Properties predicted by machine learning for real and hypothetical materials

amorphous Zr–Si–Al–Hf–O–N (15.8 at.% Zr, 10 at.% Si, 9.7 at.% Al, 3.1 at.% Hf, 39.3 at.% O and 22.1 at.% N) / ML-r²SCAN with HSE06's shift (remark: a learned potential made the glass; this method failed a lab check) / predicted optical band gap (Tauc) 3.74 eV
film of nickel(111) on indium oxide (110) (bixbyite type) / ML-r²SCAN+rVV10 with HSE06 band edges / n-SBH -0.11 eV
CoAg₂GaIr₂ (space group #24) / ML-r²SCAN+rVV10 / incompressibility 182 GPa
amorphous SiO₂/HfO₂ gate stack with 75% V–25% Sc oxide dipole layer / ML-r²SCAN (remark: a learned potential made the glass; this method failed a lab check; the HfO2 is largely crystalline) / threshold voltage shift ΔVth -0.181 V
La₃Lu₃PdRuO₁₂ (space group #38) / ML-r²SCAN / incompressibility 156 GPa
P63/mmc WB2(0001) on Pnma SrCO3(001) / ML-r²SCAN+rVV10 with HSE06 band edges (remark: this method failed a lab check) / n-SBH 1.50 eV
Ni(111) on CoSi(110) (FeSi structure) / ML-r²SCAN+rVV10 (remark: this method failed a lab check) / reversible work per unit area to separate the interface into two free surfaces 3.91 J/m²
YLuO3 (space group P21/c) / ML-r²SCAN / incompressibility 154 GPa